Machine-learning estimates, not calculations

ML-HSE06 gives a complex of Lu at a site normally held by Be and Sb on the Be sublattice at nearest-neighbour separation in wurtzite BeO in P63mc a binding energy of the +4 complex of -2 eV.
surrogate r2SCAN predicts that the 0 state of Ge(i) in rhombohedral LaAlO3 has a long-range migration barrier of 1.05 eV.
surrogate HSE06 gives the nearest-neighbour configuration of the Zn_Ge substitutional defect and the In-on-Ge substitution in germanium a fixed-charge binding energy for In_Ge(-1) + Zn_Ge(-2) + h⁺ → In_Ge–Zn_Ge(-2) of -0.27 eV.
estimated HSE06 predicts that the 1NN complex of N at an interstitial site with a single Te atom replacing As in zinc-blende AlAs in F-43m (remark: shallow levels aren't counted) has a transition level above valence band (+1/0) of 0.32 eV.
ML-estimated HSE06 gives a complex of substitutional F on the N sublattice and a Nb atom occupying a Si site in Si2N2O in Cmc21 (remark: shallow levels aren't counted) a location of ε(0/-1) above the valence band edge of 4.22 eV.
ML-estimated HSE06 predicts that the Nb_Al-Ti_Al pair in alpha-Al2O3 in R-3c has a binding energy, neutral complex from neutral partners of 0.59 eV.
surrogate HSE06 gives silver at a scandium site next to selenium replacing an oxygen atom in bixbyite Sc2O3 (remark: shallow levels aren't counted) a (+2/+1) level measured from the valence band maximum of 1.64 eV.
estimated HSE06 gives silicon substituting for hafnium next to interstitial nitrogen in HfO2 in Pca21 a complex binding energy with E_F at the conduction band's bottom of 0.57 eV.
estimated r2SCAN gives Ga on O moving with a neighbouring V_O carrying total charge +1 in ZrO2 in P21/c (monoclinic) a diffusion barrier of 2.73 eV.
estimated hybrid DFT (HSE06) gives a defect pair of interstitial lithium and interstitial vanadium in diamond cubic Si in Fd-3m (remark: shallow levels aren't counted) a (+/0) defect level above the top of the valence band of 0.89 eV.
surrogate HSE06 gives carbon at an oxygen site next to an extra, interstitial copper atom in hexagonal La2O3 in P-3m1 a defect-pair binding energy for C_O(-1) + Cu_i(+1) → C_O–Cu_i(0) of 1.04 eV.
ML-estimated HSE06 predicts that Ca on Al's site next to Sc on Al's site in wurtzite AlN (remark: shallow levels aren't counted) has a (0/-1) level measured from the valence band maximum of 1.08 eV.
ML-predicted HSE06 predicts that the B_Ge-Fe_Si pair in SiGe, ordered as zinc blende (the real alloy is random) has an energy released by the reaction B_Ge(-1) + Fe_Si(+1) → B_Ge–Fe_Si(0) of 0.44 eV.
ML-HSE06 gives Be occupying one Ga site with Si occupying one In site as its nearest neighbour in InGaZnO4 in P2/m (an ordered alloy) an energy gain upon Be_Ga(0) + Si_In(+1) → Be_Ga–Si_In(+1) of 0.25 eV.
estimated r2SCAN gives interstitial Nb, q = +2 in SiC in P63mc (4H) an activation energy for migration of 2.74 eV.
estimated HSE06 predicts that Ni at a Ga site next to a Re_Ga substitution in wurtzite GaN in P63mc has a charge-conserving binding energy for Ni_Ga(-1) + Re_Ga(0) → Ni_Ga–Re_Ga(-1) of 0.25 eV.
surrogate HSE06 predicts that a single Sr atom replacing Ce next to Mo substituting for Ce in fluorite CeO2 (remark: shallow levels aren't counted) has a thermodynamic charge transition level (0/-1) from the valence band of 2.81 eV.
estimated HSE06 gives the 1NN complex of Na at a site normally held by Si with one C atom in place of a host Si atom in alpha-quartz SiO2 a pair binding energy at total charge +2 of 1.44 eV.
ML-HSE06 gives Li on Hf's site next to interstitial Cu in HfZrO4 in Pc (an ordered alloy) a complex binding energy, Li_Hf(-3) + Cu_i(+1) → Li_Hf–Cu_i(-2) of 1.51 eV.
surrogate HSE06 predicts that a complex of an I_Se substitution and In substituting for W in 2H-WSe2 in P63/mmc (remark: shallow levels aren't counted) has a charge transition level (0/-1) below the conduction band minimum of 1.27 eV.
surrogate HSE06 gives a complex of a Se_As substitution and a W_Ga substitution in zinc-blende GaAs in F-43m (remark: shallow levels aren't counted) a thermodynamic charge transition level (+1/0) from the valence band of 0.88 eV.
ML-r2SCAN gives vacancy-mediated P diffusion in Ni in Fm-3m (fcc, on Ni's site, paired with a vacancy of Ni) a hopping barrier for long-range diffusion of 1.25 eV.
estimated HSE06 gives an In_Ga substitution beside an As_O substitution in β-Ga2O3 a binding energy (positive if they attract) (As_O(0) + In_Ga(0) → As_O–In_Ga(0)) of -0.05 eV.
ML-estimated HSE06 gives P at a site normally held by Si paired with the B-on-Hf substitution at nearest-neighbour distance in HfSiO4 in I41/amd (remark: shallow levels aren't counted) a E(-4/-6) − E_VBM of 7.18 eV.